Compound; Space group; Method; Strongest infrared line's intensity [km/mol]
KCe(SO4)2; P-1; ML-r2SCAN+U and HSE06; 1967
Rb3LiVAgW2O11; P-1; ML-r2SCAN meta-GGA; 1939
Zn2GaPN4; Pmn21; ML-r2SCAN meta-GGA; 1501
NaSiNbO5; P21/c; ML-r2SCAN meta-GGA; 1897
CsNdSiTe4; P212121; ML-r2SCAN+rVV10 and r2SCAN; 255
NiReF6; R-3; ML-r2SCAN+U and HSE06; 1215
MgCdSi2P4; I-4; ML-r2SCAN+rVV10 and r2SCAN; 1301
Mg2Ti4O9F2; C2/m; ML-r2SCAN meta-GGA; 3938
SnGe7Se8; R3m; ML-r2SCAN+rVV10 and r2SCAN; 3914
La4O4S3; Amm2; ML-r2SCAN meta-GGA; 2333
MnSb4O11; P-1; ML-r2SCAN+U and HSE06; 1712
lithium bromide; Fm-3m; ML-r2SCAN meta-GGA; 700
Sr5B4TeO14; P4/mnc; ML-r2SCAN meta-GGA; 4328
Sm(OH)3; P63/m; ML-PBEsol+U; 1171
NiCN2; P63/mmc; ML-r2SCAN and HSE06; 5147
Ge2TeSe; P21/m; ML-r2SCAN meta-GGA; 901
BaSrCr2O8; I-4m2; ML-r2SCAN meta-GGA; 3235
Y3MnAlS7; P63; ML-r2SCAN and HSE06; 1184
CoAlBeO4; R-3; ML-r2SCAN meta-GGA; 1482
Nd2Pt2O7; Fd-3m; ML-r2SCAN meta-GGA; 3467
Fr5Y4Si4O16F; I-4; ML-r2SCAN meta-GGA; 4260
Rb6CuZr2O8; P-1; ML-r2SCAN and HSE06; 1745
Rb4CdV5O15Cl; P4; ML-r2SCAN meta-GGA; 8938
lithium hexafluororhodate(IV); P-3m1; ML-r2SCAN and HSE06; 1053
RbSmGeS4; P212121; ML-r2SCAN+rVV10 and r2SCAN; 328
La6BeGe2S14; P3; ML-r2SCAN meta-GGA; 2026
SrMg2Se3; P-3m1; ML-r2SCAN+rVV10 and r2SCAN; 1018
Sc2Se2Te; Immm; ML-r2SCAN meta-GGA; 1462
K2NaGd3Br12; R3; ML-r2SCAN+rVV10 and HSE06; 478
lithium triniobate; P21/c; ML-r2SCAN meta-GGA; 2367
Bi2Mo3O10(TeO3)2; C2/c; ML-r2SCAN meta-GGA; 4076
ZnFe3(CO3)4; R3; ML-r2SCAN+U and HSE06; 7788